Learned estimates of DFT results (not simulated directly)

[ML-HSE] AgIrNd2 [No. 11] (remark: 4f levels left out): estimated E_g = 0.00 eV
[ML-r²SCAN] Na4Se3O10 [No. 155]: effective mass of holes = 12.3 m_e